According to ML-r2SCAN+rVV10, RbCrGeSe3 in P21/m has a predicted bandgap of 0.82 eV. According to ML-r2SCAN+rVV10, I5AsF6 in C2/c, #15 has an electron effective mass m* of 2.56 m_0. At the ML-r2SCAN level, SrInAlF6 in P312 (remark: without LO-TO splitting) shows a highest optical phonon frequency at Γ of 563 cm^-1. At the ML-r2SCAN+rVV10 with HSE06 band edges level, a Zr-on-Y substitution (Zr_Y) in YRbSe2 in R-3m, #166 (remark: further charges may be stable) shows a (+1/0) charge transition level above the VBM of 2.15 eV. According to ML-r2SCAN+rVV10, NpHgF6(2-1-14) in P-31c, #163 has a surface energy γ of 0.29 J/m2. According to ML-r2SCAN+rVV10 with HSE06 band edges, monolayer MoTe2 on In(101) (remark: this method failed a lab check) has an n-type Schottky barrier height of 0.36 eV. At the ML-r2SCAN+rVV10 level, In6CuCo(110) in Pmn21, #31 shows a work function φ of 4.16 eV. According to ML-r2SCAN, the (0001) surface of ZrNbWN5 in P-3m1 has a VBM depth below vacuum of 7.22 eV.